Provenance: each value below was estimated by a machine-learned model emulating the named method, and none was calculated or measured. Some random noise has been added.

The defect-pair binding energy that ML-HSE06 assigns to interstitial vanadium and a substitutional Y atom on neighbouring sites in Si (remark: all defects neutral) is 2.72 eV.
Modelling the Pd_Si substitutional defect in the first coordination shell of Nb on the Si sublattice in silicon (remark: all defects neutral) with ML-HSE06, one finds that the binding energy is 2.0 eV.
Based on ML-HSE06, the pairwise binding energy for W substituting for Ge directly beside Nb occupying one Ge site in SiGe, ordered as zinc blende (the real alloy is random) (remark: all defects neutral) is estimated at 1.8 eV.
This section concerns a single Ag interstitial added to a dopant-vacancy complex of composition Ga3V in Si, whose trap binding energy (last interstitial only, all species neutral, positive if trapped) in ML-HSE06 is about 3.6 eV.
